# Values estimated by a neural network for possibly hypothetical materials (not calculations)

Compound; Symmetry; Method; Remark; Result
interface between crystalline TaV and amorphous Al2O3; -; ML-r²SCAN; "a learned potential made the glass; this method failed a lab check"; effective work function of the metal on the dielectric 3.95 eV
Mg2ScNbN4; P2/m; ML-r²SCAN; without LO-TO splitting; highest Γ-point phonon frequency 702 cm-1
Xe (100) on a CdZnTe2 (001) [zincblende (100)] substrate; -; ML-r²SCAN+rVV10 with HSE06 band edges; -; valence band discontinuity ΔEv (positive if higher in Xe) -3.14 eV
AgGaSi2P4; I-4, no. 82; ML-r²SCAN; -; effective mass of electrons 0.38 m₀